Surrogate-model predictions for known or invented materials:

ML-DFT-HSE06 gives amorphous S44Te36As11Sb9 (remark: a learned potential made the glass) an estimated electronic band gap ignoring tail states of 1.57 eV.

ML-DFT-HSE06 predicts that amorphous Se90Si10 (remark: a learned potential made the glass) has an estimated electronic band gap ignoring tail states of 2.36 eV.

ML-DFT-HSE06 predicts that amorphous Se78Al22 oxynitride with 17% N (remark: a learned potential made the glass) has an estimated energy gap including band tails of 3.67 eV.

ML-DFT-HSE06 gives amorphous Si94In6 oxynitride with 39% N (remark: a learned potential made the glass) an estimated energy gap including band tails of 4.04 eV.

ML-r²SCAN+D3 gives amorphous Ga11Ge16S73 (remark: a learned potential made the glass) an estimated electronic band gap ignoring tail states of 2.07 eV.

ML-DFT-HSE06 predicts that amorphous Ge47Sb5Te48 (remark: a learned potential made the glass) has an estimated electronic band gap ignoring tail states of 1.22 eV.

ML-DFT-HSE06 predicts that amorphous SiO2-Ta2O5 (molar ratio 90.7:9.3) (remark: a learned potential made the glass) has an estimated energy gap including band tails of 5.60 eV.

ML-DFT-HSE06 gives amorphous Ta2O5-Al2O3-SiO2 (molar ratio 40:20:40) (remark: a learned potential made the glass) an estimated energy gap including band tails of 4.83 eV.

ML-DFT-HSE06 predicts that amorphous Si64Ti36 oxide (remark: a learned potential made the glass) has an estimated energy gap including band tails of 4.70 eV.

ML-r²SCAN+D3 gives amorphous S68Sb22Si10 (remark: a learned potential made the glass) an estimated electronic band gap ignoring tail states of 1.96 eV.

ML-DFT-HSE06 gives amorphous As36Te14S25Se25 (remark: a learned potential made the glass) an estimated electronic band gap ignoring tail states of 2.07 eV.

ML-DFT-HSE06 predicts that amorphous Se44Ge26Ga22Si8 (remark: a learned potential made the glass) has an estimated electronic band gap ignoring tail states of 1.99 eV.

ML-DFT-r2SCAN gives amorphous Sc2O3-Al2O3-SiO2-Y2O3 (molar ratio 27.3:21.9:43.8:7) (remark: a learned potential made the glass) an estimated energy gap including band tails of 4.29 eV.

ML-DFT-r2SCAN predicts that amorphous Mg66Si34 oxynitride with 20% N (remark: a learned potential made the glass) has an estimated energy gap including band tails of 3.13 eV.

ML-DFT-HSE06 predicts that amorphous Si97La3 oxynitride with 27% N (remark: a learned potential made the glass) has an estimated energy gap including band tails of 4.60 eV.

ML-DFT-r2SCAN predicts that amorphous Al2O3-SiO2-La2O3 (molar ratio 46.3:37.4:16.3) (remark: a learned potential made the glass) has an estimated energy gap including band tails of 4.28 eV.

ML-DFT-HSE06 predicts that amorphous Ge53Se19S28 (remark: a learned potential made the glass) has an estimated electronic band gap ignoring tail states of 1.84 eV.

ML-DFT-HSE06 predicts that amorphous Y2O3-TeO2 (molar ratio 50.4:49.6) (remark: a learned potential made the glass) has an estimated energy gap including band tails of 4.07 eV.

ML-DFT-HSE06 predicts that amorphous Sb27Ge21Se52 (remark: a learned potential made the glass) has an estimated electronic band gap ignoring tail states of 1.72 eV.

ML-DFT-HSE06 gives amorphous Ti59Sc41 oxynitride with 36% N (remark: a learned potential made the glass) an estimated energy gap including band tails of 3.05 eV.

ML-DFT-HSE06 gives amorphous As oxynitride with 12% N (remark: a learned potential made the glass) an estimated energy gap including band tails of 3.63 eV.

ML-r²SCAN+D3 gives amorphous Se53Si24As23 (remark: a learned potential made the glass) an estimated electronic band gap ignoring tail states of 2.04 eV.

ML-DFT-HSE06 gives amorphous Si60La27Ta13 oxide (remark: a learned potential made the glass) an estimated energy gap including band tails of 5.52 eV.

ML-DFT-HSE06 predicts that amorphous Ta2O5-Al2O3-SiO2 (molar ratio 36.4:33.1:30.5) (remark: a learned potential made the glass) has an estimated energy gap including band tails of 4.88 eV.